Surrogate-model predictions

{"compound": "β-Ga2O3", "system": "Mn substituting for Ga next to the F-on-O substitution", "method": "ML-predicted HSE06", "binding energy (attraction positive) for F_O(+1) + Mn_Ga(+1) → F_O–Mn_Ga(+2) [eV]": -0.44}
{"compound": "m-HfO2", "system": "Ti_Hf substitution paired with a K_i interstitial", "method": "ML-HSE06", "stabilization energy of the pair in Ti_Hf(-1) + K_i(+1) → Ti_Hf–K_i(0) [eV]": 0.77}
{"compound": "monoclinic ZrO2", "system": "O on Zr's site next to Ta on Zr's site", "method": "ML-predicted HSE06", "remark": "shallow levels aren't counted", "transition level above valence band (+2/+1) [eV]": 1.3}
{"compound": "3C-SiC", "system": "interstitial F in charge state +1", "method": "surrogate r2SCAN", "activation energy for migration [eV]": 2.34}
{"compound": "bulk hexagonal BN", "system": "silicon on the boron site beside germanium at a boron site", "method": "surrogate HSE06", "binding energy at E_F = the conduction band's bottom [eV]": 0.18}
{"compound": "α-Al2O3", "system": "complex of substitutional Li on the Al site and one N atom in place of a host O atom at nearest-neighbour separation", "method": "ML-predicted HSE06", "complex binding energy for total charge -2 [eV]": 0.11}
{"compound": "zinc-blende GaAs", "system": "Cl substituting for As directly beside a single K atom replacing Ga", "method": "ML-estimated HSE06", "remark": "shallow levels aren't counted", "E(+1/0) − E_VBM [eV]": 0.07}
{"compound": "wurtzite AlN", "space_group": "P63mc", "system": "Zn_Al-Na_i complex", "method": "ML-predicted HSE06", "remark": "shallow levels aren't counted", "thermodynamic charge transition level (+1/0) from the valence band [eV]": 0.34}